Neural-network predictions:

| Compound | Space group | System | Functional | Remark | Result |
|---|---|---|---|---|---|
| Sr-Ca-Sn compound SrCaSn | Pnma, #62 | H_i, in the growth that favours it most | ML-r²SCAN with HSE06 band edges | further charges may be stable | defect formation enthalpy with the Fermi energy at midgap 0.63 eV |
| Mg2SiO4 | Imma, #74 | Mg_i, in the growth that favours it most | ML-r²SCAN with HSE06 band edges | further charges may be stable | defect formation enthalpy with the Fermi energy at midgap 3.90 eV |
| K2BaNb2O7 (potassium barium niobium oxide) | I4/mmm, #139 | H_i, in the growth that favours it most | ML-r²SCAN+rVV10 with HSE06 band edges | further charges may be stable | defect formation enthalpy with the Fermi energy at midgap -0.38 eV |
| ordered HgGeAs0.5P1.5 | C2, #5 | Si_As, in the growth that favours it most | ML-r²SCAN with HSE06 band edges | further charges may be stable | defect formation enthalpy with the Fermi energy at midgap 1.27 eV |
| BaGe4O9 | P321 | Cu on Ge's site | an ML model of the study of a defect (r²SCAN, against HSE06's band edges) | further charges may be stable | defect formation energy for a midgap Fermi level, minimized over the allowed atomic chemical potentials 1.85 eV |
| IrSbS | Pbca | As on S's site, in the growth that favours it most | ML-r²SCAN with HSE06 band edges | further charges may be stable | defect formation enthalpy with the Fermi energy at midgap 0.54 eV |
| Cu2CaGeS4 | Pmn2_1, #31 | Va_Cu, in the growth that favours it most | ML-r²SCAN with HSE06 band edges | further charges may be stable | defect formation enthalpy with the Fermi energy at midgap 0.03 eV |
| Ag2MgSiTe4 | I-42m | Pd on Si's site | an ML model of the study of a defect (r²SCAN+rVV10, against HSE06's band edges) | further charges may be stable | defect formation energy for a midgap Fermi level, minimized over the allowed atomic chemical potentials 1.88 eV |
| Cs7SrVNi3O13 | Imm2, #44 | Li_i | an ML model of the study of a defect (r²SCAN, against HSE06's band edges, with one trapped carrier's self-interaction removed) | further charges may be stable | defect formation energy for a midgap Fermi level, minimized over the allowed atomic chemical potentials 0.45 eV |
| LiPr2TaO6 (lithium praseodymium tantalum oxide) | P2_1/c, #14 | Va_Pr, in the growth that favours it most | ML-r²SCAN with HSE06 band edges | further charges may be stable | defect formation enthalpy with the Fermi energy at midgap 0.86 eV |
| Li2PbO2 (lithium lead oxide) | C2/c, #15 | N_O | an ML model of the study of a defect (r²SCAN, against HSE06's band edges, with one trapped carrier's self-interaction removed) | further charges may be stable | defect formation energy for a midgap Fermi level, minimized over the allowed atomic chemical potentials 3.15 eV |
| SrZr4(PO4)6 | R-3, #148 | Cd_i, in the growth that favours it most | ML-r²SCAN with HSE06 band edges | further charges may be stable | defect formation enthalpy with the Fermi energy at midgap 0.87 eV |
| Ca3WO6 (calcium tungsten oxide) | R-3, #148 | Va_W, in the growth that favours it most | ML-r²SCAN with HSE06 band edges | further charges may be stable | defect formation enthalpy with the Fermi energy at midgap 7.73 eV |
| WSe2 (tungsten selenide) | P6_3/mmc, #194 | As_Se, in the growth that favours it most | ML-r²SCAN+rVV10 with HSE06 band edges | further charges may be stable | defect formation enthalpy with the Fermi energy at midgap 0.31 eV |
| InSiTe | R-3m, #166 | vanadium atom occupying a tellurium lattice site, in the growth that favours it most | ML-r²SCAN+rVV10 with HSE06 band edges | further charges may be stable | defect formation enthalpy with the Fermi energy at midgap 2.62 eV |
| Cu6Zn3Sn3Se4S8 | Cm, #8 | Co_Cu | an ML model of the study of a defect (r²SCAN, against HSE06's band edges) | further charges may be stable | defect formation energy for a midgap Fermi level, minimized over the allowed atomic chemical potentials 0.36 eV |